- triclinic IrSbSe₄ [P-1]: ML-r²SCAN + spin-orbit coupling valence spin splitting 0.00 meV
- orthorhombic Rb₂BiF₅ [Pnma]: ML-hybrid DFT (HSE06) predicted band gap with spin-orbit coupling 5.48 eV